ML estimates for real and hypothetical materials (not first-principles results):

[ML-r2SCAN+rVV10] amorphous Al37La37Hf26 oxynitride with 42% N (remark: a learned potential made the glass): gravimetric density = 6.28 g cm⁻³
[ML-r2SCAN+rVV10] amorphous Ta82Ge15Ga3 oxide (remark: a learned potential made the glass): gravimetric density = 6.92 g cm⁻³
[ML-r2SCAN+rVV10] amorphous P28Te37Se35 (at.%) (remark: a learned potential made the glass): gravimetric density = 4.53 g cm⁻³
[ML-r2SCAN+rVV10] amorphous (SnO2)0.741(WO3)0.201(In2O3)0.058 (remark: a learned potential made the glass): gravimetric density = 6.62 g cm⁻³
[ML-r2SCAN+rVV10] amorphous N60Na40 oxide (remark: a learned potential made the glass): gravimetric density = 3.22 g cm⁻³
[ML-r2SCAN+rVV10] amorphous Ge oxynitride with 5% N (remark: a learned potential made the glass): gravimetric density = 3.74 g cm⁻³
[ML-r2SCAN+rVV10] amorphous Ge44Si24Se32 (at.%) (remark: a learned potential made the glass): gravimetric density = 4.32 g cm⁻³
[ML-r2SCAN+rVV10] amorphous Sc₁₅.₆Zr₁₄Al₉.₄O₅₁.₈N₉.₁ (remark: a learned potential made the glass): gravimetric density = 4.38 g cm⁻³
[ML-r2SCAN] amorphous Zr44Si37Ti19 (remark: a learned potential made the glass): gravimetric density = 5.35 g cm⁻³
[ML-r2SCAN+rVV10] amorphous Sn31Ge12Te57 (at.%) (remark: a learned potential made the glass): gravimetric density = 5.83 g cm⁻³
[ML-r2SCAN] amorphous Cr37Co16B15P32 (at.%) (remark: a learned potential made the glass): gravimetric density = 5.78 g cm⁻³
[ML-r2SCAN+rVV10] amorphous Si0.56Nb0.44O1.698N0.348 (remark: a learned potential made the glass): gravimetric density = 3.42 g cm⁻³
[ML-r2SCAN+rVV10] amorphous Ga13As10In23Se54 (remark: a learned potential made the glass): gravimetric density = 5.26 g cm⁻³
[ML-r2SCAN] amorphous Zr44Y41Ti15 (at.%) (remark: a learned potential made the glass): gravimetric density = 5.32 g cm⁻³
[ML-r2SCAN+rVV10] amorphous Al61In22Si17 oxide (remark: a learned potential made the glass): gravimetric density = 3.91 g cm⁻³
[ML-r2SCAN+rVV10] amorphous Sb34Sn15W51 (remark: a learned potential made the glass): gravimetric density = 11.50 g cm⁻³
[ML-r2SCAN+rVV10] amorphous La0.5Si0.29B0.21O1.301N0.23 (remark: a learned potential made the glass): gravimetric density = 4.83 g cm⁻³
[ML-r2SCAN+rVV10] amorphous (TiO2)0.8(SiO2)0.1(GeO2)0.07(BaO)0.03 (remark: a learned potential made the glass): gravimetric density = 3.82 g cm⁻³
[ML-r2SCAN+rVV10] amorphous (In2O3)0.274(SnO2)0.471(ZnO)0.255 (remark: a learned potential made the glass): gravimetric density = 6.60 g cm⁻³
[ML-r2SCAN+rVV10] amorphous Si53Zr47 oxide (remark: a learned potential made the glass): gravimetric density = 3.65 g cm⁻³
[ML-r2SCAN] amorphous W17Hf4Si72B7 (at.%) (remark: a learned potential made the glass): gravimetric density = 6.76 g cm⁻³
[ML-r2SCAN+rVV10] amorphous Sc54Si31Ga15 oxide (remark: a learned potential made the glass): gravimetric density = 3.50 g cm⁻³
[ML-r2SCAN+rVV10] amorphous Zr85Al8Ta7 oxide (remark: a learned potential made the glass): gravimetric density = 5.61 g cm⁻³
[ML-r2SCAN+rVV10] amorphous Si0.62Ti0.13Mg0.13Zr0.12O1.552N0.212 (remark: a learned potential made the glass): gravimetric density = 3.04 g cm⁻³
[ML-r2SCAN+rVV10] amorphous Ga17Si30Se53 (at.%) (remark: a learned potential made the glass): gravimetric density = 3.84 g cm⁻³
[ML-r2SCAN+rVV10] amorphous (Al2O3)0.436(Y2O3)0.222(ZrO2)0.291(In2O3)0.051 (remark: a learned potential made the glass): gravimetric density = 4.41 g cm⁻³
[ML-r2SCAN+rVV10] melt-quenched amorphous In0.57Sn0.31B0.12O1.66 (remark: a learned potential made the glass): gravimetric density = 6.42 g cm⁻³
[ML-r2SCAN+rVV10] amorphous (ZnO)0.455(Ga2O3)0.136(ZrO2)0.216(MgO)0.193 (remark: a learned potential made the glass): gravimetric density = 5.04 g cm⁻³
[ML-r2SCAN+rVV10] amorphous Si30Sb52Te18 (at.%) (remark: a learned potential made the glass): gravimetric density = 5.22 g cm⁻³
[ML-r2SCAN+rVV10] amorphous (TiO2)0.895(La2O3)0.088(Lu2O3)0.017 (remark: a learned potential made the glass): gravimetric density = 4.60 g cm⁻³
[ML-r2SCAN+rVV10] amorphous Sr34Te24S42 (at.%) (remark: a learned potential made the glass): gravimetric density = 4.44 g cm⁻³
[ML-r2SCAN+rVV10] amorphous Si43Sr34Al23 oxide (remark: a learned potential made the glass): gravimetric density = 3.30 g cm⁻³